Estimated by a model fitted to DFT

Q: What does ML-estimated HSE06 give for the Y–Mg complex (Y_Al–Mg_La) in rhombohedral perovskite LaAlO3?
A: The complex binding energy (positive if bound) for Mg_La^- + Y_Al^0 → (Mg_La–Y_Al)^- is 0.44 eV.

Task: estimate the estimated HSE06 result for the Pd–As complex (Pd_Ge–As_Si) in zinc blende SiGe (F-43m) (long-range-ordered alloy).
Answer: complex binding energy (positive if bound) for As_Si^+ + Pd_Ge^- → (As_Si–Pd_Ge)^0 0.72 eV

Q: What does surrogate HSE06 give for W on In's site next to interstitial Fe in bixbyite In2O3 (Ia-3)?
A: The complex binding energy (positive if bound) for W_In^3+ + Fe_i^0 + e⁻ → (W_In–Fe_i)^2+ is 0.28 eV.

Q: What does ML-predicted HSE06 give for the Cl–Be complex (Cl_i–Be_i) in diamond cubic Si (Fd-3m)?
A: The complex binding energy (positive if bound) for Be_i^0 + Cl_i^0 → (Be_i–Cl_i)^0 is 1.14 eV.

Q: What does ML-predicted HSE06 give for Bi on C's site next to P on C's site in C (Fd-3m)?
A: The complex binding energy (positive if bound) for Bi_C^0 + P_C^+ → (Bi_C–P_C)^+ is -1.25 eV.

Task: estimate the estimated HSE06 result for the Zr–O complex (Zr_Hf–O_Hf) in monoclinic HfO2.
Answer: complex binding energy (positive if bound) for O_Hf^0 + Zr_Hf^0 → (O_Hf–Zr_Hf)^0 0.13 eV

Task: estimate the estimated HSE06 result for Ag on Zn's site next to interstitial Fe in wurtzite ZnO (P63mc).
Answer: complex binding energy (positive if bound) for Ag_Zn^- + Fe_i^+ → (Ag_Zn–Fe_i)^0 1.03 eV

Task: estimate the surrogate HSE06 result for the vacancy–Sr complex (V_Zr–Sr_Hf) in Hf1 O4 Zr1 (Pc) (long-range-ordered alloy) (remark: shallow levels aren't counted).
Answer: ε(2-/4-) − E_v 2.07 eV